Formula, Functional, Remark, Static dielectric constant
amorphous (Y₂O₃)₀.₆₄(Bi₂O₃)₀.₃₆, ML-r²SCAN, a learned potential made the glass, 20.7
amorphous (Ga₂O₃)₀.₅₃₈(ZrO₂)₀.₄(ZnO)₀.₀₆₂, ML-r²SCAN, a learned potential made the glass, 14.2
amorphous (SnO₂)₀.₈₂(TeO₂)₀.₁₈, ML-r²SCAN, a learned potential made the glass, 15.2
amorphous (SiO₂)₀.₆₈₄(Ta₂O₅)₀.₃₁₆, ML-r²SCAN, a learned potential made the glass, 8.7
amorphous Si₀.₈B₀.₂O₀.₈₉₁N₀.₆₇₂, ML-r²SCAN, a learned potential made the glass, 5.32
amorphous Sb15S65Se20, ML-r²SCAN, a learned potential made the glass, 9.5
amorphous (TiO₂)₀.₆₉₁(Nb₂O₅)₀.₂₁₂(HfO₂)₀.₀₉₇, ML-r²SCAN, a learned potential made the glass, 27.6
amorphous Si₃₅Te₁₀Se₄₉S₆ (at.%), ML-r²SCAN, a learned potential made the glass, 6.30
amorphous (Al₂O₃)₀.₆₅₃(GeO₂)₀.₂₉₈(SiO₂)₀.₀₅, ML-r²SCAN, a learned potential made the glass, 8.7
amorphous (HfO₂)₀.₆₈₄(Sc₂O₃)₀.₂₀₄(La₂O₃)₀.₁₁₂, ML-r²SCAN, a learned potential made the glass, 20.8
amorphous (HfO₂)₀.₉₆₉(B₂O₃)₀.₀₃₁, ML-r²SCAN, a learned potential made the glass, 18.4
amorphous Bi53Mo36Ti11 oxide, ML-r²SCAN, a learned potential made the glass, 23.3